Estimates from a network trained on simulations for known or invented materials (not calculations).

compound & symmetry & system & functional & E$_{vac}$ − E$_F$ [eV] \\
\hline
Pt$_{13}$Ge$_2$ & P$\bar{1}$ & (212)-oriented surface & ML-DFT-r2SCAN & 5.49 \\
Ti9O2N4 & P-3c1 & (0001) surface & ML-DFT (LDA) & 4.63 \\
SmAg2Ir3 & P6/mmm & (11-20) surface & ML-DFT-r2SCAN & 4.31 \\
ScS & Fm$\bar{3}$m & (100)-oriented surface & ML-DFT-r2SCAN & 2.77 \\
Nb$_3$CAs & Fddd & (113)-oriented surface & ML-DFT-r2SCAN & 3.99 \\
Th$_3$Zr$_2$Bi$_3$ & P6$_3$/mcm & (10$\bar{1}$0)-oriented surface & ML-r²SCAN+rVV10 & 3.82 \\
BaSc$_3$InO$_2$ & P4/nmm & (112)-oriented surface & ML-DFT-r2SCAN & 2.80 \\
MgZnAl & Pnma & (100)-oriented surface & ML-DFT-r2SCAN & 3.57 \\
Ba$_{13}$B$_{66}$ & P4/mmm & (111)-oriented surface & ML-DFT-r2SCAN & 3.29 \\
Sc$_3$Nd$_2$Sn$_4$ & P2$_1$/c & (010)-oriented surface & ML-r²SCAN+rVV10 & 3.90 \\
Sc$_2$NpN$_3$ & I4/mmm & (001)-oriented surface & ML-DFT-r2SCAN & 1.98 \\
Na$_2$Zn$_3$ & Immm & (100)-oriented surface & ML-DFT-r2SCAN & 2.94 \\